Machine-learning estimates, not calculations

| compound | method | remark | result |
|---|---|---|---|
| Im-3m Fe(110) on I4/mcm TiSb2(110) | ML-estimated r2SCAN+rVV10 | - | ideal work of separation (W$_{sep}$) 3.23 J m⁻² |
| orthorhombic AuSn$_4$ (001) on δ-ZnCl$_2$ (110) | ML-estimated r2SCAN+rVV10 | this method failed a lab check: work of separation | ideal work of separation (W$_{sep}$) 0.4 J m⁻² |
| Ca-terminated CaZrO$_3$ (010) covered by Re (0001) | ML-estimated r2SCAN+rVV10 | this method failed a lab check: a work of adhesion's change between two substrates | separation work 1.13 J m⁻² |
| Immm Li2PdO2(001) on F-43m GaSb(100) | ML-estimated r2SCAN+rVV10 | - | ideal work of separation (W$_{sep}$) 0.51 J m⁻² |
| tetragonal PdHg (101) on hexagonal Tm (0001) | ML-estimated r2SCAN+rVV10 | - | ideal work of separation (W$_{sep}$) 3.17 J m⁻² |
| MoO$_2$ ($\bar{1}$01) covered by Li (110) | ML-estimated r2SCAN+rVV10 | this method has passed no lab check, and failed one on pairs that react | separation work 2.45 J m⁻² |
| Fd-3m ZrW2(110) on R-3c NdAlO3(11-20) | ML-estimated r2SCAN+rVV10 | this method failed a lab check: work of separation | ideal work of separation (W$_{sep}$) 2.62 J m⁻² |
| F-43m NbFeSb(110) on I-42d AgInS2(101) | ML-estimated r2SCAN+rVV10 | - | ideal work of separation (W$_{sep}$) 1.75 J m⁻² |
| rhombohedral CaPdF$_6$ (01$\bar{1}$2) on rhombohedral SrCN$_2$ (01$\bar{1}$2) | ML-estimated r2SCAN+rVV10 | - | ideal work of separation (W$_{sep}$) 0.81 J m⁻² |
| Mo$_5$Si$_3$ (101) covered by CuAu (101) | ML-estimated r2SCAN+rVV10 | this method has passed no lab check, and failed one on pairs that react | separation work 3.07 J m⁻² |
| orthorhombic Ta$_3$S$_2$ (010) on orthorhombic YGe$_3$ (010) | ML-estimated r2SCAN+rVV10 | - | ideal work of separation (W$_{sep}$) 1.65 J m⁻² |
| I-42d CuInS2(101) on P63/mmc WS2(0001) | ML-estimated r2SCAN+rVV10 | - | ideal work of separation (W$_{sep}$) 0.26 J m⁻² |
| cubic Ba$_3$SnO (110) on cubic CoAl$_2$O$_4$ (110) | ML-estimated r2SCAN+rVV10 | this method failed a lab check: work of separation | ideal work of separation (W$_{sep}$) 1.56 J m⁻² |
| Pm-3m LaZn(110) on R-3m MgAl2Se4(0001) | ML-estimated r2SCAN+rVV10 | this method failed a lab check: work of separation | ideal work of separation (W$_{sep}$) 0.55 J m⁻² |
| Pm-3m ScPt3(111) on Pm-3n V3Ge(111) | ML-estimated r2SCAN+rVV10 | - | ideal work of separation (W$_{sep}$) 4.15 J m⁻² |
| cubic LaZn (110) on cubic Nb$_3$Ge (110) | ML-estimated r2SCAN+rVV10 | - | ideal work of separation (W$_{sep}$) 3.08 J m⁻² |
| hexagonal V$_2$AlC (0001) on monoclinic Pt$_3$Si (10$\bar{1}$) | ML-estimated r2SCAN+rVV10 | - | ideal work of separation (W$_{sep}$) 4.71 J m⁻² |
| hexagonal BaAgP (10$\bar{1}$0) on hexagonal BeO (11$\bar{2}$0) | ML-estimated r2SCAN+rVV10 | - | ideal work of separation (W$_{sep}$) 0.4 J m⁻² |
| Ga-terminated Ti$_2$GaC (0001) covered by Ni (001) | ML-estimated r2SCAN+rVV10 | this method has passed no lab check, and failed one on pairs that react | separation work 4.39 J m⁻² |
| LiCl (110) covered by Sc (0001) | ML-estimated r2SCAN+rVV10 | this method failed a lab check: a work of adhesion's change between two substrates | separation work 0.89 J m⁻² |
| Li$_2$SiO$_3$ (100) covered by Li (110) | ML-estimated r2SCAN+rVV10 | this method failed a lab check: a work of adhesion's change between two substrates | separation work 0.69 J m⁻² |
| orthorhombic PdSi (011) on tetragonal ZrO$_2$ (001) | ML-estimated r2SCAN+rVV10 | this method failed a lab check: work of separation | ideal work of separation (W$_{sep}$) 1.37 J m⁻² |
| hcp Er (10$\bar{1}$0) on orthorhombic Gd$_3$GaO$_6$ (110) | ML-estimated r2SCAN+rVV10 | this method failed a lab check: work of separation | ideal work of separation (W$_{sep}$) 2.56 J m⁻² |
| rock-salt TbAs (100) on tetragonal AgGaSe$_2$ (101) | ML-estimated r2SCAN+rVV10 | this method failed a lab check: work of separation | ideal work of separation (W$_{sep}$) 0.63 J m⁻² |